Estimated by a model fitted to DFT

{"compound": "MnGa(001)/tetragonal GeO2(100) stack", "method": "ML-r²SCAN+rVV10", "remark": "this method failed a lab check: work of separation", "work of separation W_sep [J/m²]": 2.87}